W(110) on top of ZrO2(101) (tetragonal zirconia structure) | ML-r2SCAN+rVV10 with HSE06 band edges | electron injection barrier: 1.65 eV
Ti9Fe4Ge (I4/mcm) | ML-r2SCAN, quasi-harmonic to first order | average linear CTE at room temperature (r2SCAN): 9.3 ppm/°C
a-Se26S74 (at.%) | ML-r2SCAN+rVV10 (remark: a learned potential made the glass) | E: 10.6 GPa
Pd3Sn2Se8 (P212121) | ML-r2SCAN+rVV10 (remark: without LO-TO splitting) | top zone-centre optical mode: 259 cm^-1
Hf5Co2SnSb7 (P63/mcm) | ML-r²SCAN | shear modulus μ: 51 GPa
La2V(103) surface (I4/mmm) | ML-r²SCAN | vacuum work function: 3.10 eV
Ag2BeSnSe3S (Cm) | ML-r²SCAN | static dielectric constant ε_0: 11.1
PtBi2 on AlN(000-1) | ML-r²SCAN | interfacial energy per unit area (γ_int): 2.25 J m⁻²
β-Al1.5Ga0.5O3/β-AlGaO3 on β-Al0.25Ga1.75O3(−201) | an ML model of a dielectric-dependent hybrid with spin–orbit coupling (remark: this method failed a lab check) | CBO (β-AlGaO3 relative to β-Al1.5Ga0.5O3): -0.39 eV
Ge3AuO6(10-2) surface (P21/m) | ML-r2SCAN+rVV10 | vacuum work function: 5.69 eV
Y2RhGa (P21/m) | ML-r²SCAN | formation enthalpy: -0.77 eV per atom
Sn2Ge9Sb5Te23 (P21/m) | ML-r²SCAN | estimated energy gap: 0.00 eV
Sr3PbI8 (P-1), (30-2) surface | ML-r²SCAN | ionization energy: 6.48 eV
V3S4 (C2/m) | ML-PBEsol with spin–orbit coupling | ρ(300 K): 127 μΩ-cm
Nb5B6(010) on top of AgGaS2(101) | ML-r2SCAN+rVV10 with HSE06 band edges (remark: this method failed a lab check) | electron injection barrier: 0.76 eV
Al0.0625Ga0.9375As0.1875Sb0.8125/InP on InP(001) | ML-HSE06 with spin–orbit coupling (remark: this method failed a lab check) | CBO (InP relative to Al0.0625Ga0.9375As0.1875Sb0.8125): -0.42 eV
Ca (Fm-3m), dilute-limit Cu incorporation | ML-r²SCAN | E_sol relative to the pure solute element: 0.71 eV
Ca3ZnTe4 (P-43m) | ML-r2SCAN and r2SCAN+rVV10 | optical permittivity ε_opt: 4.67
a-SiO2–La2O3–TiO2 (65.5 mol% SiO2, 19 mol% La2O3, 15.5 mol% TiO2) | ML-r2SCAN+rVV10 (remark: a learned potential made the glass) | E: 75 GPa
Hf2TcB2WC3(10-11) surface (P-6m2) | ML-r²SCAN | surface energy σ: 3.01 J m⁻²
a-SiO2/(B,Pb)O_x/a-HfO2 (B:Pb = 50:50 in the interlayer) | ML-r²SCAN (remark: a learned potential made the glass; this method failed a lab check; the HfO2 is largely crystalline) | threshold-voltage change (ΔV_TH): -0.717 V
AlP–In0.4375Al0.4375Ga0.125P heterointerface grown on GaAs(110) | ML-HSE06 with spin–orbit coupling (remark: this method failed a lab check) | VBO (AlP relative to In0.4375Al0.4375Ga0.125P): -0.19 eV
CsRbWS4(100) surface (P21/m), from the bulk band edges | ML-r²SCAN | ionization energy: 5.20 eV
NaFe2TaO6 (I41/a) | ML-HSE06 | optical permittivity ε_opt: 4.41